Estimates for ideal, clean interfaces

estimated r²SCAN+rVV10 gives Ag(001) on a Sr-terminated SrMoO3(001) substrate (remark: this method has passed no lab check, and failed one on pairs that react) a work of separation of 1 J/m².

estimated r²SCAN+rVV10 gives a film of Fm-3m Cu(110) on I4/mmm CaO2(001) (remark: this method failed a lab check: work of separation) a work of separation of 2.5 J/m².

estimated r²SCAN+rVV10 gives a film of P-31c Ti3O(0001) on R-3m PdCoO2(0001) a work of separation of 7.8 J/m².

estimated r²SCAN+rVV10 gives Fm-3m Ca(100) on P-6m2 WN(10-12) a work of separation of 2.3 J/m².

estimated r²SCAN+rVV10 predicts that a film of P6_3/mmc AuSn(10-11) on I4_1/amd TbAsO4(100) (remark: this method failed a lab check: work of separation) has a work of separation of 0.6 J/m².

estimated r²SCAN+rVV10 gives P-31m Ta2N(11-2-1) on P63/mmc WS2(0001) (remark: this method failed a lab check: work of separation) a work of separation of 1.2 J/m².

estimated r²SCAN+rVV10 predicts that a film of Fd-3m ScNi2(100) on Pnma P2O5(100) (remark: this method failed a lab check: work of separation) has a work of separation of 0.9 J/m².

estimated r²SCAN+rVV10 gives a film of Pnma LaLuO3(100) on Fm-3m K2Te(110) a work of separation of 0.9 J/m².

estimated r²SCAN+rVV10 gives a film of F-43m ZrCoBi(100) on F-43m CdS(100) a work of separation of 1.9 J/m².

estimated r²SCAN+rVV10 gives a film of Cmc2_1 Bi2SiO5(100) on I-42m Cu2ZnGeS4(001) a work of separation of 0.6 J/m².

estimated r²SCAN+rVV10 gives a film of Pm-3m Pd3Sn(111) on R-3m Ba3P2O8(0001) (remark: this method failed a lab check: work of separation) a work of separation of 0.5 J/m².

estimated r²SCAN+rVV10 gives P63/mmc Ho(10-11) on Cmcm YSi(111) a work of separation of 2.2 J/m².

estimated r²SCAN+rVV10 gives a film of Pm-3n W(111) on Fd-3m Bi2Ir2O7(111) a work of separation of 4.6 J/m².

estimated r²SCAN+rVV10 gives a film of Immm Nb3B4(001) on I4/mcm Ta2B(101) a work of separation of 5 J/m².

estimated r²SCAN+rVV10 gives Pb(111) on Co-ended CoSi(111) (FeSi structure) (remark: this method has passed no lab check, and failed one on pairs that react) a work of separation of 1.6 J/m².

estimated r²SCAN+rVV10 gives Li(110) on a Si-terminated Mo5Si3(110) substrate (remark: this method has passed no lab check, and failed one on pairs that react) a work of separation of 2.1 J/m².

estimated r²SCAN+rVV10 gives a film of R-3m Y2C(10-14) on P6_3/mcm Zr5Al3C(10-10) a work of separation of 2.1 J/m².

estimated r²SCAN+rVV10 gives a film of Pnma BiCuS2(001) on Pnnm RuSb2(010) a work of separation of 0.5 J/m².

estimated r²SCAN+rVV10 predicts that a film of Fm-3m HfN(100) on P-4m2 AlInP2(112) [zincblende (110)] (remark: this method failed a lab check: work of separation) has a work of separation of 1.6 J/m².

estimated r²SCAN+rVV10 predicts that a film of Pnma PdSi(101) on P6_3/mmc InGaO3(0001) (remark: this method failed a lab check: work of separation) has a work of separation of 1.2 J/m².

estimated r²SCAN+rVV10 predicts that a film of Fm-3m LaS(100) on Fm-3m PbSe(110) (remark: this method failed a lab check: work of separation) has a work of separation of 1 J/m².

estimated r²SCAN+rVV10 gives P63/mmc Ru(10-10) on P212121 GeF2(011) (remark: this method failed a lab check: work of separation) a work of separation of 1.4 J/m².

estimated r²SCAN+rVV10 gives Pd(001) on LaScO3(010) (orthorhombic perovskite structure) (remark: this method failed a lab check: a work of adhesion's change between two substrates) a work of separation of 1.5 J/m².

estimated r²SCAN+rVV10 predicts that a film of Im-3m Mo(110) on I-42d AgGaTe2(110) (remark: this method failed a lab check: work of separation) has a work of separation of 2.2 J/m².